Estimates, from a fitted model

Columns: ML-estimated bandgap [electron volts]; ML-estimated Debye temperature [K]
Si₃P₁.₆As₂.₄ 1.3, 360
Cs₀.₈₅K₀.₁₅I 5.8, 120
CsSbS₅.₁O₀.₉ 2.4, 170
Bi₃.₂Hg₄.₈Se₉ 0.9, 140
Mg₀.₈Zn₀.₂Cd₂Te₃ 2.0, 170
V₂SrSeO₈ 2.4, 340
Cu₀.₅Ge₀.₉Sn₀.₁Pb₁.₇₅S₄ 1.5, 200
MnSn₃Cs₄I₁₂ (Pnma, #62) 1.7, 120
CsAs₅S₆ 2.3, 170
SrH3P3O7 7.3, 340
N₉.₉₅Sb₀.₀₅H₈ 4.2, 290
Al₀.₈In₀.₂Sb 1.5, 270
ZnRb₂F₄ 7.5, 280
Al0.76Si0.001Rh2.24N3 0.9, 500
Zn₀.₉₂Cd₀.₀₈O (P6₃mc, #186) 3.0, 410
Na2CuAs3S6 1.9, 230
Y₇O₅F₁₁ 7.8, 460
ZnLi₂SiS₄ 4.0, 370
CaH₃NO₅ 4.6, 360
MnRbCl₃ 5.4, 220
P63 Y3CuSiTe7 1.1, 210
PdTaScO₆ 2.1, 490
TlTbSe₂ 1.4, 180
Ga₀.₂₉In₁.₇₁Te₃ 1.0, 160
CuTa₃O₈ 2.2, 410
Ni₀.₈₂In₀.₁₈O 2.8, 500
BiTe₀.₉₈Se₀.₀₂Cl 0.69, 150
InRbTe₂ 1.9, 140
Ba₂SiBiO₆ (P2₁/c, #14) 2.8, 330
CuGa₀.₁₄In₀.₈₆Se₂ 1.1, 230
Rb2LuCu2S4 2.1, 230
Ba₁.₇₆₄H₂.₅₂₉I₀.₉Cl₀.₁ 3.1, 210